Neural-network predictions for materials that may not exist (not first-principles results).

Q: What does ML-r2SCAN+rVV10 give for a (111)-oriented surface of Sr2Ca3MgBi8 (Pmmm)?
A: The specific surface energy is 0.6 J m-2.